Surrogate-model predictions for possibly hypothetical materials (not simulated directly):

- (100) GeSeS surface (I2<sub>1</sub>2<sub>1</sub>2<sub>1</sub>, #24): ML-r2SCAN+rVV10 ionization potential 6.0 eV
- Gd2FeO2Se2 (R-3m), (0001) surface: ML-r²SCAN ionization potential 4.5 eV